Machine-learning estimates, not calculations

estimated HSE06 run on beta-Ga2O3 [C2/m], Ti on Ga's site next to interstitial C finished: binding energy (positive if they attract) (Ti_Ga(+1) + C_i(+1) → Ti_Ga–C_i(+2)) = -0.49 eV
estimated HSE06 run on cubic Y2O3, Sc–Si defect pair (Sc_Y–Si_Y) finished: binding energy (positive if they attract) (Sc_Y(-1) + Si_Y(-2) → Sc_Y–Si_Y(-3)) = 0.15 eV
ML-predicted HSE06 run on 4H-SiC, Ba–Mg defect pair (Ba_Si–Mg_Si) finished: binding energy (positive if they attract) (Ba_Si(+1) + Mg_Si(0) → Ba_Si–Mg_Si(+1)) = 1.2 eV
surrogate HSE06 run on Hf1 O2 [Pca21], La–Li defect pair (La_Hf–Li_Hf) (remark: shallow levels aren't counted) finished: transition level above valence band (+1/0) = 0.57 eV
estimated HSE06 run on 2H-WSe2 [P63/mmc], Cd on W's site next to F on Se's site finished: binding energy (positive if they attract) (Fermi level at the conduction band's bottom) = 1.51 eV
ML-estimated HSE06 run on Hf1 O4 Zr1 [Pc], Ag–F defect pair (Ag_Hf–F_i), an ordered alloy finished: binding energy (positive if they attract) (between neutral defects) = 1.33 eV
ML-predicted HSE06 run on As1 Ga1, Se–Be defect pair (Se_As–Be_i) finished: binding energy (positive if they attract) (Se_As(+1) + Be_i(+2) → Se_As–Be_i(+3)) = -0.87 eV
estimated r²SCAN run on Cd1 Te1, I–vacancy pair moving on the Te sublattice, -1 charge state finished: migration barrier = 1.86 eV
ML-HSE06 run on baddeleyite (ZrO2), Cu–H defect pair (Cu_i–H_i) (remark: shallow levels aren't counted) finished: transition level below conduction band (0/-2) = 0.28 eV
ML-estimated HSE06 run on C [Fd-3m], As–Cl defect pair (As_C–Cl_C) finished: binding energy (positive if they attract) (Fermi level at the valence band's top) = -3.13 eV
ML-HSE06 run on wurtzite AlN [P63mc], Ba on Al's site next to C on N's site finished: binding energy (positive if they attract) (between neutral defects) = 1.48 eV
ML-HSE06 run on wurtzite ZnO [P63mc], B on Zn's site next to Ga on O's site finished: binding energy (positive if they attract) (B_Zn(+1) + Ga_O(+1) → B_Zn–Ga_O(+2)) = 0.82 eV
estimated HSE06 run on Ga1 N1, Mn–S defect pair (Mn_Ga–S_N) finished: binding energy (positive if they attract) (between neutral defects) = 2.45 eV
estimated HSE06 run on wurtzite BeO, interstitial Zr diffusion, neutral finished: migration barrier = 1.55 eV
ML-HSE06 run on zircon-type HfSiO4, Fe–La defect pair (Fe_Si–La_Hf) finished: binding energy (positive if they attract) (between neutral defects) = 1.29 eV
ML-HSE06 run on α-Al2O3 [R-3c], Ba–Li defect pair (Ba_Al–Li_Al) (remark: shallow levels aren't counted) finished: transition level above valence band (-2/-3) = 2.98 eV